Estimates, from a fitted model

Columns: ML-estimated volume per atom [Å³]; ML-estimated heat conductivity [W/(m K)]; ML-estimated highest Γ-point phonon frequency [cm⁻¹]; ML-estimated Young's modulus E [GPa]
TlCuAsSe3 | 25.0 0.61 266 31.4
Mg2B2PRh5 | 12.36 29.3 606 235
Yb3Si8 | 17.41 19.7 391 155
LaAsSe2O8 | 14.41 1.76 908 78
RbPO2 (Pbcm, no. 57) | 18.52 1.78 1024 30.0
PSb(SeS4)2 | 26.6 1.22 604 19.6
GdZrGa | 23.4 7.9 212 112
Pd6In23 | 23.1 24.2 172 62
AgEuTiS4 | 21.0 0.83 387 64
TmAlSi | 18.93 25.5 387 152
BaTl3Hf3F17 | 15.88 0.75 581 41.5
Ba2Cu2TeBr2O6 | 18.89 1.89 774 56
TaH5C3OCl5 | 16.81 1.43 3066 14.0
C2Ce3N4 | 15.28 4.02 1552 122
Hf7H10B2I5 (P-1, no. 2) | 16.03 9.5 1792 70
DyRbSe2 (R-3m) | 30.2 2.19 177 60
La9Sb16Cl3 | 29.3 7.9 208 75
CsSO2F3 | 18.56 0.70 1221 14.2
AlH14C5OCl2 | 10.91 2.03 3243 11.6
SmKSnO4 | 14.89 3.24 676 142
MnSbAs2O8 | 13.17 3.30 915 89
KSe2O6 | 15.77 1.66 924 34.4
CaSiRuO5 | 11.53 4.69 953 155
La2SeSTe4 | 28.8 19.3 241 62